crystalline Re on amorphous HfO2 with 4.5 O/nm² between them
functional: ML-DFT-r2SCAN
remark: a learned potential made the glass
unrelaxed W_sep: 2.01 J/m2

Ag4HgSi2Se7 (Cc)
functional: ML-DFT-r2SCAN
electronic part of the relative permittivity (ε_el): 7.87

trigonal SrSb2 (P-3m1)
functional: ML-r2SCAN+rVV10
elastic shear modulus: 17.7 GPa

orthorhombic CaSn4Zn (Cmcm)
functional: ML-DFT-r2SCAN
estimated band gap: 0.00 eV

tetragonal Sr3GeO5 (P4/ncc), Ge and Sr on each other's sites, charge: 0
functional: ML-DFT-r2SCAN
defect formation energy E_form of a closely spaced antisite pair: 5.08 eV

Pm-3m FeNi3(111) on P21/m HfS3(001), fit 2
functional: ML-r2SCAN+rVV10 with HSE06 band edges
remark: this method failed a lab check
barrier height Φ_Bn: 0.24 eV

orthorhombic Li5ReN4 (Pmmn)
functional: ML-DFT-r2SCAN
effective mass of electrons: 1.84 m_0

InAlAs (In content 37.5%)/MgSSe (Se content 68.75%) interface, coherently strained to (001)-oriented InP
functional: ML-HSE06 + spin-orbit coupling
remark: this method failed a lab check
band offset VBM(In0.375Al0.625As) − VBM(MgS0.3125Se0.6875): 1.75 eV

triclinic NbInS2O2 (P-1)
functional: ML-r2SCAN+rVV10
bulk modulus B_0: 69 GPa

cubic ReSbO6 (Fm-3m)
functional: ML-DFT-HSE06
electronic part of the relative permittivity (ε_el): 5.10

tetragonal AgGaS2 (I-42d), (102) surface, from the bulk band edges
functional: ML-r2SCAN+rVV10
IP: 6.08 eV

monoclinic La2YV3O12 (C2/c)
functional: ML-DFT-r2SCAN
bulk modulus B_0: 112 GPa